ML estimates for known or invented materials (not calculations).

Within ML-HSE, Ca₈Nb₄Al₃InO₂₄ [#143] is found to have a predicted electronic band gap of 4.92 eV.
Within ML-r2SCAN, quasi-harmonic to first order, intermetallic RhCu [#123] is found to have a r2SCAN-calculated average linear thermal expansivity at room temperature of 11.2 ppm/K.
Within ML-HSE06 + spin-orbit coupling, the In₀.₈₁₂₅Al₀.₁₈₇₅As₀.₄₃₇₅P₀.₅₆₂₅–AlAs heterointerface on InP(001) (remark: this method failed a lab check) is found to have a valence band offset ΔEv (positive if lower in the second layer) of 0.06 eV.
Ta2(PO4)2(P2O7) [P-3] was studied in ML-r2SCAN+rVV10, where its incompressibility equals 51.0 GPa.
Within ML-r²SCAN, Lu₅Si₃/diamond(001) is found to have a specific interfacial energy of 3.60 J/m^2.
Within ML-r²SCAN, Nb₅Si₃/SiGe(110) is found to have a specific interfacial energy of 1.38 J/m^2.
Fm-3m Pt(111) on P-3m1 La2O2S(0001) was studied in ML-r2SCAN+rVV10 with HSE06 band edges (remark: this method failed a lab check), where its φBn equals 2.35 eV.
In0.75Al0.25As/Zn0.5Cd0.5Se on In0.75Al0.25As(001) was studied in ML-HSE06 + spin-orbit coupling (remark: this method failed a lab check), where its valence band offset ΔEv (positive if lower in the second layer) equals 0.66 eV.
Within ML-r2SCAN+U, Cs₂Cu₃VF₁₂ (cesium copper vanadium fluoride) [#12] is found to have an incompressibility of 49.2 GPa.
AlW₂O₆ (aluminum tungsten oxide) [#2] was studied in ML-r2SCAN+rVV10, where its incompressibility equals 248 GPa.
Within ML-DD-RSH-CAM, a Sn-on-Ga substitution in gallium sesquisulfide [#9] (remark: further charges may be stable) is found to have an E(0/-) - E_VBM of 2.34 eV.
Within an ML model of a dielectric-dependent hybrid + spin-orbit coupling, the β-(InₓGa₁₋ₓ)₂O₃ (x = 0.125)–β-AlGaO₃ heterointerface on β-AlGaO₃(010) (remark: this method failed a lab check) is found to have a valence band offset ΔEv (positive if lower in the second layer) of 0.03 eV.
a-Sb₅₀C₅₀ (2.726 g/cc) was studied in ML-r2SCAN+rVV10 (remark: a learned potential made the glass), where its energy of formation equals 0.38 eV per atom.
the AlAs₁₋ₓPₓ (x = 0.3125)–In₀.₄₃₇₅Al₀.₅₆₂₅As₀.₁₈₇₅P₀.₈₁₂₅ heterointerface on GaAs(001) was studied in ML-HSE06 + spin-orbit coupling (remark: this method failed a lab check), where its conduction band offset ΔEc (positive if lower in the first layer) equals 0.17 eV.
The (102) surface of manganese orthovanadate [#82] was studied in ML-r2SCAN+U, where its VBM depth below vacuum equals 6.30 eV.
Within an ML model of a dielectric-dependent hybrid + spin-orbit coupling, the LaAlₓGa₁₋ₓO₃ (x = 0.75)–BaₓSr₁₋ₓTiO₃ (x = 0.5) heterointerface on CaTiO₃(001) (remark: this method failed a lab check) is found to have a conduction band offset ΔEc (positive if lower in the first layer) of -2.26 eV.